Surrogate-model predictions

Calculations on Al(111) bonded to valentinite-type Sb₂O₃(100) with surrogate r²SCAN+rVV10 (remark: this method failed a lab check: a work of adhesion's change between two substrates) yield a W_sep of 0.3 J/m^2.